Rough figures, taken from calculations and perturbed at random

approximate HSE gives the (Si(Hf) + Si(Hf)) complex in HfSiO₄ (hafnium(IV) silicate) in I4₁/amd an association energy (positive = bound) for E_F = E_v + E_g/2 of 0.97 eV. approximate HSE predicts that the (W(Hf) + C(O)) complex in ordered Hf₀.₅Zr₀.₅O₂ in Pc (compositionally ordered alloy) (remark: the host may rearrange around C_O–W_Hf(+8); C_O–W_Hf(+8) may not be converged; the host may rearrange around C_O–W_Hf(+6); C_O–W_Hf(+6) may not be converged) has an E(8+/6+) - E_VBM of 1.88 eV. approximate HSE gives the (N(C) + Be(C)) complex in C (carbon) in Fd3̄m an association energy (positive = bound) for (Be(C)–N(C))⁰ formed from Be(C)⁻ + N(C)⁺ of 2.96 eV. approximate HSE predicts that the (Si(Hf) + N(O)) complex in polar orthorhombic hafnium(IV) oxide in Pca2₁ (remark: N_O–Si_Hf(-6) may not be converged; some electrons of N_O–Si_Hf(-6) may be the host's own) has an association energy (positive = bound) for n-type limit, E_F = E_c of 0.59 eV. approximate HSE gives the (Li(Al) + Hf(Al)) complex in wurtzite aluminium nitride in P6₃mc an association energy (positive = bound) for neutral pair from neutral constituents of 4.86 eV. approximate HSE gives O on F's site next to a vacancy of Ca in CaF2 in Fm-3m (remark: O_F–v_Ca(+1) can rearrange into a lower defect; the host may rearrange around O_F–v_Ca(+1); O_F–v_Ca can rearrange into a lower defect) an E_CBM - E(2+/+) of 8.77 eV. approximate HSE gives Mg on Si's site next to interstitial F in α-quartz SiO2 in P3221 (remark: Mg_Si–F_i(-1) can rearrange into a lower defect; Mg_Si–F_i can rearrange into a lower defect; the host may rearrange around Mg_Si(0); F_i can rearrange into a lower defect) an association energy (positive = bound) for (Mg(Si)–Fᵢ)⁻ formed from Mg(Si)⁰ + Fᵢ⁻ of 1.64 eV. approximate HSE gives the (V(N) + O(N)) complex in sinoite (disilicon dinitride oxide) (remark: O_N–v_N(+4) can rearrange into a lower defect; O_N–v_N(+4) may not be converged; at or just beyond a band edge in HSE06) an E_CBM - E(4+/2+) of 6.48 eV. approximate r²SCAN predicts that interstitial vanadium diffusion in zinc-blende boron nitride (charge state +2, unpaired electrons: 3) (remark: If the spin changes on the way, to 1 unpaired electrons, the barrier in r2SCAN could be as low as 1.42 eV; If the spin changes on the way, to 1 unpaired electrons, the barrier in HSE06 could be as low as 1.44 eV) has a 3D migration barrier of 2.22 eV. approximate HSE predicts that N on P's site next to a vacancy of P in zinc-blende GaP in F-43m (remark: N_P–v_P can rearrange into a lower defect; v_P can rearrange into a lower defect) has an association energy (positive = bound) for (N(P)–V(P))⁺ formed from N(P)⁰ + V(P)⁺ of 0.01 eV. approximate HSE predicts that the (V(Al) + Ca(Al)) complex in α-aluminum(III) oxide in R3̄c (remark: Ca_Al–v_Al(0) can rearrange into a lower defect; Ca_Al–v_Al can rearrange into a lower defect; v_Al can rearrange into a lower defect) has an association energy (positive = bound) for neutral pair from neutral constituents of 1.74 eV. approximate r²SCAN predicts that Cl migration by the interstitial mechanism in AlAs in F-43m (zinc-blende, charge -1) (remark: r2SCAN's barrier changed by -0.40 eV from the smaller supercell to the larger, so it may not be converged in the cell's size) has a 3D migration barrier of 1.73 eV. approximate HSE predicts that the (P(In) + C(P)) complex in zinc-blende indium monophosphide has an E_CBM - E(+/0) of 0.16 eV. approximate HSE gives the (Ti(Si) + Mg(Si)) complex in beta-trisilicon tetranitride in P6₃/m an association energy (positive = bound) for (Mg(Si)–Ti(Si))⁰ formed from Mg(Si)⁰ + Ti(Si)⁰ of 0.78 eV. approximate HSE gives the (S(O) + Be(Ga)) complex in β-gallium sesquioxide an association energy (positive = bound) for (Be(Ga)–S(O))⁺ formed from Be(Ga)⁻ + S(O)²⁺ of 1.74 eV. approximate r²SCAN predicts that interstitial Co diffusion in wurtzite gallium mononitride (charge state +2, unpaired electrons: 3) has an energy barrier for migration within the (0 0 1) plane of 0.82 eV. approximate HSE predicts that N on S's site next to P on S's site in 2H-MoS2 in P63/mmc has an association energy (positive = bound) for neutral pair from neutral constituents of 0.48 eV. approximate HSE predicts that the (Cl(O) + Al(Zn)) complex in wurtzite zinc monoxide in P6₃mc has an association energy (positive = bound) for (Al(Zn)–Cl(O))²⁺ formed from Al(Zn)⁺ + Cl(O)⁺ of -0.99 eV. approximate HSE gives the (Hᵢ + Cl(S)) complex in 2H-tungsten(IV) sulfide in P6₃/mmc an E(2+/0) - E_VBM of 0.73 eV. approximate HSE gives the (V(C) + Al(Si)) complex in 4H-carborundum in P6₃mc an E(-/2-) - E_VBM of 2.99 eV. approximate HSE predicts that the (V(S) + Na(Zn)) complex in cubic zinc monosulfide has an association energy (positive = bound) for neutral pair from neutral constituents of 2.24 eV. approximate HSE predicts that the C–vacancy pair moving on the O sublattice in hexagonal lanthanum sesquioxide (charge state 0) has an energy barrier for migration within the (0 0 1) plane of 0.86 eV. approximate HSE gives interstitial Mn diffusion in zinc-blende gallium(III) antimonide (charge state +1, unpaired electrons: 4) a 3D migration barrier of 0.14 eV. approximate r²SCAN predicts that the Re–vacancy pair moving on the Ta sublattice in rock-salt tantalum(IV) carbide (remark: The lowest form has the vacancy as far from the guest as the definition allows, so they may repel, and be kept together only by the definition) has a 3D migration barrier of 4.54 eV.